Approximate values from a learned model (not simulated directly).

Q: What does ML-HSEsol give for AgAs2Br15Cs5Gd (Fm-3m, No. 225)?
A: The estimated bandgap is 2.5 eV.

Q: What does ML-HSE give for AsPt6Se (P-3m1)?
A: The estimated bandgap is 0.0 eV.

Task: estimate the ML-HSE result for O9W2Y2 (P2_1/c, No. 14).
Answer: estimated bandgap 4.6 eV

Q: What does ML-HSEsol give for BCd2O5Tl (P2/m, No. 10)?
A: The estimated bandgap is 1.8 eV.

Q: What does ML-HSE give for MgO4SiV (Pnma, No. 62)?
A: The estimated bandgap is 3.4 eV.

Q: What does ML-HSE give for Hf7RbTe12 (R-3m, No. 166)?
A: The estimated bandgap is 0.0 eV.

Q: What does ML-HSE give for C13H8Cu2N2O5 (P31m, No. 157)?
A: The estimated bandgap is 2.6 eV.

Q: What does ML-HSE give for Ta3SeIBr6 (P21/c)?
A: The estimated bandgap is 1.4 eV.